Neural-network predictions.

Si–Ti–O–N glass (35.6 at.% Si, 5.8 at.% Ti, 10.6 at.% O and 48.1 at.% N) was studied in ML-r2SCAN with HSE06's shift (remark: a learned potential made the glass; this method failed a lab check), where its predicted Tauc gap equals 3.38 eV. Within ML-HSE06 on a learned potential's paths, As diffusing interstitially in monoclinic AcAsS [P21/m] (ion charge: 3, path: the easiest) is found to have a migration energy of 0.53 eV. amorphous Si27Ge20Se53 was studied in ML-r2SCAN+rVV10 (remark: a learned potential made the glass), where its Young's modulus of elasticity equals 24.4 GPa. P63/mmc Zr(0001) on P-3m1 SrZn2As2(0001) was studied in ML-r2SCAN+rVV10 (remark: this method failed a lab check), where its work of separation equals 2.41 J/m^2. A vacancy on the P sublattice (V(P)) in triclinic AgSi3P2 [P1] was studied in ML-HSE06 hybrid DFT (remark: further charges may be stable), where its acceptor level (0/-) above Ev equals 0.42 eV. Within ML-r2SCAN+rVV10, orthorhombic GeS(100)/rhombohedral NaInSe2(01-12), coincidence cell 2 (remark: this method failed a lab check) is found to have a work of separation of 0.23 J/m^2. Within ML-r2SCAN meta-GGA, the trigonal Ga18Al3Mg3Ca17 (11-20) surface [P3m1] is found to have a WF of 3.13 eV. Within ML-r2SCAN meta-GGA, triclinic TiBi7Si8O28 [P1] is found to have a bulk modulus B of 78 GPa.